A fitted model's guesses for materials that may not exist:

[ML-r2SCAN] dilithium peroxide [#148] (remark: without LO-TO splitting): highest phonon wavenumber at q = 0 (without LO–TO splitting) = 873 1/cm
[ML-r2SCAN] Cu2CrNbO6 [#194] (remark: without LO-TO splitting): highest phonon wavenumber at q = 0 (without LO–TO splitting) = 804 1/cm
[ML-r2SCAN] BaY2GeS6 [#1] (remark: without LO-TO splitting): highest phonon wavenumber at q = 0 (without LO–TO splitting) = 405 1/cm
[ML-HSE06] Ba4Mg2B3C9O15N9 [#1] (remark: without LO-TO splitting): highest phonon wavenumber at q = 0 (without LO–TO splitting) = 1864 1/cm
[ML-r2SCAN] Al2TeS2 [Pmc21] (remark: without LO-TO splitting): highest phonon wavenumber at q = 0 (without LO–TO splitting) = 490 1/cm
[ML-r2SCAN] BaCa2Au [#63] (remark: without LO-TO splitting): highest phonon wavenumber at q = 0 (without LO–TO splitting) = 163 1/cm
[ML-r2SCAN+U] Ba4CaMn2O9 [P321] (remark: without LO-TO splitting): highest phonon wavenumber at q = 0 (without LO–TO splitting) = 654 1/cm
[ML-r2SCAN+U] Mg2Mn2TeO8 [#2] (remark: without LO-TO splitting): highest phonon wavenumber at q = 0 (without LO–TO splitting) = 743 1/cm
[ML-r2SCAN+rVV10] Sr2Hf2I2O11 [#70] (remark: without LO-TO splitting): highest phonon wavenumber at q = 0 (without LO–TO splitting) = 815 1/cm
[ML-r2SCAN] copper indium oxide [#166] (remark: without LO-TO splitting): highest phonon wavenumber at q = 0 (without LO–TO splitting) = 694 1/cm
[ML-r2SCAN] magnesium germanium nitride [#92] (remark: without LO-TO splitting): highest phonon wavenumber at q = 0 (without LO–TO splitting) = 820 1/cm
[ML-r2SCANh] Ca3La6Cr2Ga4O21 [P2/c] (remark: without LO-TO splitting): highest phonon wavenumber at q = 0 (without LO–TO splitting) = 753 1/cm
[ML-r2SCAN] ScAuAs [P63/mmc] (remark: without LO-TO splitting): highest phonon wavenumber at q = 0 (without LO–TO splitting) = 223 1/cm
[ML-r2SCAN] Ac2CrO6 [P21] (remark: without LO-TO splitting): highest phonon wavenumber at q = 0 (without LO–TO splitting) = 919 1/cm
[ML-r2SCAN] ordered Cs0.5Na0.5Se [#194] (remark: without LO-TO splitting): highest phonon wavenumber at q = 0 (without LO–TO splitting) = 254 1/cm
[ML-r2SCAN+rVV10] Co(C2H8N2)(C2O4) [C2/m] (remark: without LO-TO splitting): highest phonon wavenumber at q = 0 (without LO–TO splitting) = 3436 1/cm